Surrogate-model predictions

Compound & Functional & Remark & W_sep [J/m2] \\
\hline
Pm-3m ZrRh3(110) deposited on Pmc2_1 InGaN2(010) [wurtzite (10-10)] & ML-predicted r²SCAN+rVV10 & this method failed a lab check: work of separation & 3.28 \\
P4/mmm PdHg(111) on F-43m ZnSe(110) & ML-predicted r²SCAN+rVV10 & this method failed a lab check: work of separation & 0.93 \\